glassy Ge35As30Sb21Si14 by ML-r2SCAN+D3 (remark: a learned potential made the glass) → E_form -0.02 eV atom⁻¹
monoclinic Ca2CoO4 (C2/m, no. 12) by ML-r2SCAN → static relative permittivity 19.4
ZnAs2 (P21/c), (100) surface by ML-RPBE → carbon adsorption energy calculated with the RPBE functional 4.42 eV
cubic Li3PdIn4 (Im-3m, no. 229) by ML-r2SCAN+rVV10 → predicted energy band gap 0.00 eV
tungsten(100) (Pm-3n) on orthorhombic potassium cuprate(III) (110) by ML-r2SCAN+rVV10 with HSE06 band edges (remark: this method failed a lab check) → Schottky barrier height for electrons 0.38 eV
Ho5Ir4As10 (P4/mbm) by ML-r2SCAN → plasma frequency ωp 2.95 eV
glassy Se51P34S15 by ML-r2SCAN+rVV10 (remark: a learned potential made the glass) → E_form -0.02 eV atom⁻¹
amorphous Si78La18Sc4 oxide by ML-r2SCAN (remark: a learned potential made the glass) → E_form -3.08 eV atom⁻¹